Machine-learning estimates, not calculations

Calculations on MgAu(111) deposited on W2B(001) with ML-r2SCAN+rVV10 yield a work of separation per unit area of 3.02 J m-2.
With ML-r2SCAN+rVV10, we obtain for MgGeP2(100) deposited on Zn2SnO4(011) [spinel (111)] a work of separation per unit area of 2.58 J m-2.